Learned estimates of DFT results for possibly hypothetical materials (not first-principles results).

Ca2 O3 Sr1 (P-3m1) was studied in ML-r²SCAN (remark: without LO-TO splitting), where its highest zone-center phonon frequency equals 501 cm-1.
Bi1 C4 F3 K4 O12 S1 Sr3 (Pmm2) was studied in ML-r²SCAN (remark: without LO-TO splitting), where its highest zone-center phonon frequency equals 1652 cm-1.
Within ML-r2SCAN+U, F1 Li1 O4 V4 (I4/m) (remark: without LO-TO splitting) is found to have a highest zone-center phonon frequency of 539 cm-1.
Within ML-r2SCANh, Ag1 As1 Be1 F6 N1 (P-1) (remark: without LO-TO splitting) is found to have a highest zone-center phonon frequency of 1457 cm-1.
Fe4 P2 Sc1 (P42/mnm) was studied in ML-r²SCAN (remark: without LO-TO splitting), where its highest zone-center phonon frequency equals 412 cm-1.
Within ML-r2SCAN+rVV10, Ba2 Ca1 Hg1 Se4 (I-42m) (remark: without LO-TO splitting) is found to have a highest zone-center phonon frequency of 230 cm-1.
Nb1 O6 V1 Zn1 (P321) was studied in ML-r²SCAN (remark: without LO-TO splitting), where its highest zone-center phonon frequency equals 848 cm-1.
strontium nickel tungstate (Sr2NiWO6) (Fm-3m) was studied in ML-PBEsol+U (remark: without LO-TO splitting), where its highest zone-center phonon frequency equals 860 cm-1.
BaCa(O2)2 (P-1) was studied in ML-r²SCAN (remark: without LO-TO splitting), where its highest zone-center phonon frequency equals 934 cm-1.
ordered Mg0.75Hg0.25S (P-43m) was studied in ML-r²SCAN (remark: without LO-TO splitting), where its highest zone-center phonon frequency equals 346 cm-1.
vanadium(V) oxyfluoride (VOF3) (Pc) was studied in ML-r2SCAN+rVV10 (remark: without LO-TO splitting), where its highest zone-center phonon frequency equals 1052 cm-1.
Within ML-r²SCAN, H1 N3 Sn2 (Cmc21) (remark: without LO-TO splitting) is found to have a highest zone-center phonon frequency of 2865 cm-1.
Cs2Rb3KTa2O8 (R3) was studied in ML-r²SCAN (remark: without LO-TO splitting), where its highest zone-center phonon frequency equals 844 cm-1.
Within ML-r²SCAN, yttrium pyrogermanate (Y2Ge2O7) (P41212) (remark: without LO-TO splitting) is found to have a highest zone-center phonon frequency of 882 cm-1.
Within ML-r²SCAN, Co7 Fe7 Mg1 Zn1 (Im-3m) (remark: without LO-TO splitting) is found to have a highest zone-center phonon frequency of 324 cm-1.
Gd1 Li1 Po2 (R-3m) was studied in ML-r²SCAN (remark: without LO-TO splitting), where its highest zone-center phonon frequency equals 195 cm-1.
Within ML-HSEsol, Br3 Cl16 Li1 Na4 Sn8 Te1 (P1) (remark: without LO-TO splitting) is found to have a highest zone-center phonon frequency of 317 cm-1.
Within ML-r²SCAN, ZnScON (Pmc21) (remark: without LO-TO splitting) is found to have a highest zone-center phonon frequency of 674 cm-1.
Within ML-r2SCAN+rVV10, Ga6 Se7 (P3m1) (remark: without LO-TO splitting) is found to have a highest zone-center phonon frequency of 322 cm-1.
Fe1 I4 Na1 O12 (P-1) was studied in ML-r2SCAN+rVV10 (remark: without LO-TO splitting), where its highest zone-center phonon frequency equals 841 cm-1.
Ba3 Fe2 O9 U1 (R32) was studied in ML-r2SCAN+U (remark: without LO-TO splitting), where its highest zone-center phonon frequency equals 752 cm-1.
Cs2NaBP2 (C2/m) was studied in ML-r2SCAN+rVV10 (remark: without LO-TO splitting), where its highest zone-center phonon frequency equals 1118 cm-1.
Co1 Ga2 O6 Te1 (C2/c) was studied in ML-r2SCAN+U (remark: without LO-TO splitting), where its highest zone-center phonon frequency equals 766 cm-1.
Within ML-PBE0, Ca1 O12 Zn3 Zr4 (Pm) (remark: without LO-TO splitting) is found to have a highest zone-center phonon frequency of 751 cm-1.
In2 Mo1 O6 (C2/c) was studied in ML-r2SCAN+U+rVV10 (remark: without LO-TO splitting), where its highest zone-center phonon frequency equals 883 cm-1.
Ge1 O8 W1 Zr2 (I41/amd) was studied in ML-HSE06 (remark: without LO-TO splitting), where its highest zone-center phonon frequency equals 846 cm-1.
Li2 Na4 O4 S2 U1 (R-3m) was studied in ML-r²SCAN (remark: without LO-TO splitting), where its highest zone-center phonon frequency equals 709 cm-1.
Ca1 Ce1 In1 Sn1 (P2) was studied in ML-r²SCAN (remark: without LO-TO splitting), where its highest zone-center phonon frequency equals 179 cm-1.
Within ML-r²SCAN, Sn2O(CN2) (Pccn) (remark: without LO-TO splitting) is found to have a highest zone-center phonon frequency of 2119 cm-1.
S1 Sc4 (P-421c) was studied in ML-r²SCAN (remark: without LO-TO splitting), where its highest zone-center phonon frequency equals 307 cm-1.
Within ML-r2SCAN+rVV10, Ag1 Ga5 Te8 (P-42m) (remark: without LO-TO splitting) is found to have a highest zone-center phonon frequency of 234 cm-1.
lithium digermanate (Li2Ge2O5) (Ccc2) was studied in ML-HSE06 (remark: without LO-TO splitting), where its highest zone-center phonon frequency equals 929 cm-1.